Within ML-r2SCAN meta-GGA, MoO6TiZn (P-421m, tetragonal) is found to have a hole effective mass of 2.0 m_e. Fluorine replacing sulfur (FS) in Cd2HgS2Se (Cmc21, orthorhombic) (at the chemical potential limit most favorable to the defect) was studied in ML-r2SCAN+rVV10 with HSE06 band edges (remark: further charges may be stable), where its formation energy for E_F in the middle of the band gap equals 0.6 eV. Within ML-r2SCAN meta-GGA, KNO5Te (Pbcn, orthorhombic) (remark: without LO-TO splitting) is found to have a highest-frequency Γ mode without LO–TO splitting of 1445 cm^-1. Within ML-r2SCAN meta-GGA, CoGa3TiZr3 (Pmm2, orthorhombic) is found to have a B_0 of 124 GPa. Within ML-r2SCAN meta-GGA, amorphous As76Al24 oxide (remark: a learned potential made the glass) is found to have an estimated E_g (with band tails) of 3.5 eV. Within ML-r2SCAN+rVV10, a β-NaFeO2-type InLiSe2(120) slab is found to have a specific surface energy of 0.5 J m⁻². Within ML-r2SCAN with HSE06 band edges, aluminum replacing titanium (AlTi) in Bi12O20Ti (I23, cubic) (at the chemical potential limit most favorable to the defect) (remark: further charges may be stable) is found to have a formation energy for E_F in the middle of the band gap of 0.0 eV. R3m MoS2(0001) on Fm-3m Rb2Te(111) was studied in ML-r2SCAN+rVV10 with HSE06 band edges, where its ΔE_v (film relative to the substrate) equals -0.7 eV. Aluminum vacancy diffusion in AlHMnO4 (Pm, monoclinic) (ion charge: 2, path: the easiest) was studied in ML-HSE06 on a learned potential's paths, where its activation energy for migration equals 2.2 eV. monolayer GeS on Ag(111) was studied in ML-r2SCAN+rVV10, where its unrelaxed work of adhesion equals 0.8 J m⁻². a Mo8N16Sc3(10-10) slab (P63/mmc, hexagonal) was studied in ML-RPBE, where its ΔE_CO* (RPBE) equals -1.5 eV. crystalline NbHfC2 on an amorphous alumina substrate, with 7 O/nm² at the interface was studied in ML-r2SCAN meta-GGA (remark: a learned potential made the glass), where its unrelaxed W_sep equals 1.8 J m⁻². The (100) surface of InGaP2 (Pmc21) was studied in ML-r2SCAN+rVV10, where its specific surface energy equals 0.8 J m⁻². Ti4CdC3 (P63/mmc) was studied in ML-r2SCAN meta-GGA, where its B_0 equals 166 GPa. Ge0.29As0.04Te0.67 glass was studied in an ML model of a learned potential, where its mass density equals 5.3 g/cc. Within ML-r2SCAN+rVV10, the orthorhombic BiTi8O7(010)/cubic gallium phosphide (110) interface, lattice match 2 (remark: this method failed a lab check) is found to have a work of interfacial separation of 1.1 J m⁻². the junction between β-Al1.25In0.5Ga0.25O3 and β-(AlxGa1−x)2O3 (x = 0.25), pseudomorphic on β-AlGaO3(010) was studied in an ML model of a dielectric-dependent hybrid+SOC (remark: this method failed a lab check), where its ΔE_c (second layer relative to the first layer) equals 0.2 eV. Within ML-r2SCAN+rVV10 with HSE06 band edges, the rhombohedral GST124(0001)/orthorhombic rhodium(III) oxide (100) heterointerface is found to have a ΔE_v (film relative to the substrate) of 0.9 eV. Mo3Ca on an amorphous alumina substrate, with 7 O/nm² at the interface was studied in ML-r2SCAN meta-GGA (remark: a learned potential made the glass; this method failed a lab check), where its effective gate work function φ_m,eff equals 3.4 eV. Within ML-r2SCAN+rVV10, the cubic magnesium sulfide (100)/spinel zinc rhodium oxide (110) interface (remark: this method failed a lab check) is found to have a work of interfacial separation of 1.6 J m⁻². Within ML-GW (G0W0@r2SCAN), Al2Se2Zn (R-3m, rhombohedral) is found to have an estimated energy band gap of 1.8 eV. The (10-11) surface of Ti2SnO6 (P-31m) was studied in an ML model of the study of adsorption in HSE06 (starting from r2SCAN's structures), where its HSE06 adsorption energy of H equals -0.1 eV. Within ML-r2SCAN on a learned potential's paths, strontium vacancy diffusion in O4RuSr2 (Pbam, orthorhombic) (ion charge: 2, path: the easiest) is found to have an activation energy for migration of 0.8 eV. Within ML-r2SCAN+rVV10, Ge0.05As0.17Sb0.05Se0.73 glass (remark: a learned potential made the glass) is found to have a mass density of 4.4 g/cc.